Rough figures, taken from calculations and perturbed at random

formula & symmetry & case & theory & remark & result \\
\hline
wurtzite ZnO & P63mc & Si on Zn's site next to Si on Zn's site & approximate hybrid DFT (HSE06) & Si_Zn–Si_Zn(+4) may not be converged; at or just beyond a band edge in HSE06 & (4+/2+) charge transition level above the VBM 2.32 eV \\
bixbyite In2O3 & Ia-3 & interstitial F next to interstitial F & approximate hybrid DFT (HSE06) & F_i–F_i(+1) can rearrange into a lower defect; F_i–F_i(0) can rearrange into a lower defect; F_i–F_i can rearrange into a lower defect & (+/0) charge transition level above the VBM 0.25 eV \\
2H-tungsten diselenide & - & Mo-H pair (Mo$_{W}$–H$_{i}$) & approximate hybrid DFT (HSE06) & - & (+/0) charge transition level above the VBM 1.38 eV \\
InGaZnO4 & P2/m & Zn on Ga's site next to a vacancy of Ga, an ordered alloy & approximate hybrid DFT (HSE06) & the host may rearrange around Zn_Ga–v_Ga(+2); Zn_Ga–v_Ga(+2) has rearranged away from the named sites; Zn_Ga–v_Ga(+1) can rearrange into a lower defect; the host may rearrange around Zn_Ga–v_Ga(+1) & (2+/+) charge transition level above the VBM -0.28 eV \\